# ML estimates

When PdRuSi (space group #129) is calculated with ML-GGA-PBEsol, the max. atomic moment is 0.258 μ_B. When N16H30CrO4Nb2 (space group #2) is calculated with ML-r2SCAN+rVV10, the electron density-of-states effective mass is 12.2 m_0. When Ga4IrRhY2 (space group #38) is calculated with ML-r²SCAN, the imaginary part of the dielectric constant due to interband transitions at 2 eV is 15.8. When GeMg2Rh3 (space group #71) is calculated with ML-r²SCAN, the elastic modulus c12 is 102 GPa.